Estimates from a network trained on simulations for possibly hypothetical materials

[an ML model of a learned potential] amorphous 54.1SiO2·26.4La2O3·8.8Y2O3·10.8TiO2: dens. = 4.6 g cm⁻³
[an ML model of a learned potential] amorphous Si10Se83Te7: dens. = 4.0 g cm⁻³